Estimates from a network trained on simulations for real and hypothetical materials

At the ML-r2SCAN+rVV10 level, BiSeCl (2L) (remark: this method failed a lab check) shows a work of separation W_sep of 0.247 J m-2. According to ML-r2SCAN+rVV10, bilayer FePTe3 (remark: this method failed a lab check) has a work of separation W_sep of 0.315 J m-2. At the ML-r2SCAN+rVV10 level, GeSb (2L) (remark: this method failed a lab check) shows a work of separation W_sep of 0.311 J m-2. At the ML-r2SCAN+rVV10 level, CdTl2Se4 (2L) (remark: this method failed a lab check) shows a work of separation W_sep of 0.319 J m-2. According to ML-r2SCAN+rVV10, NiBr2 (2L) (remark: this method failed a lab check) has a work of separation W_sep of 0.220 J m-2. At the ML-r2SCAN+rVV10 level, Nb2AgSe4 (2L) (remark: this method failed a lab check) shows a work of separation W_sep of 0.413 J m-2. At the ML-r2SCAN+rVV10 level, YAsS4 (2L) (remark: this method failed a lab check) shows a work of separation W_sep of 0.228 J m-2. According to ML-r2SCAN+rVV10, Fe2GaSe4 (2L) (remark: this method failed a lab check) has a work of separation W_sep of 0.321 J m-2. According to ML-r2SCAN+rVV10, TaMn2Te2 (2L) (remark: this method failed a lab check) has a work of separation W_sep of 0.354 J m-2. According to ML-r2SCAN+rVV10, TaCoTe4 (2L) (remark: this method failed a lab check) has a work of separation W_sep of 0.357 J m-2. According to ML-r2SCAN+rVV10, bilayer SiI4O12 (remark: this method failed a lab check) has a work of separation W_sep of 0.640 J m-2. According to ML-r2SCAN+rVV10, bilayer Nb3TeCl7 (remark: this method failed a lab check) has a work of separation W_sep of 0.235 J m-2. According to ML-r2SCAN+rVV10, TcTe2 (2L) (remark: this method failed a lab check) has a work of separation W_sep of 0.329 J m-2. According to ML-r2SCAN+rVV10, bilayer VSe3 (remark: this method failed a lab check) has a work of separation W_sep of 0.369 J m-2. According to ML-r2SCAN+rVV10, bilayer TiSe2 in the 1T′ phase (remark: this method failed a lab check) has a work of separation W_sep of 0.329 J m-2. According to ML-r2SCAN+rVV10, NbCoTe2 (2L) (remark: this method failed a lab check) has a work of separation W_sep of 0.372 J m-2.